Surrogate-model predictions

Within surrogate HSE06, substitutional carbon on the silicon sublattice paired with a Sn_C substitution in 3C-SiC in F-43m is found to have a fixed-charge binding energy (q = +2) of 2.29 eV.

A complex of substitutional B on the Hf sublattice and La on the Hf site in m-HfO2 was studied in surrogate HSE06, where its neutral complex dissociation energy equals 1.98 eV.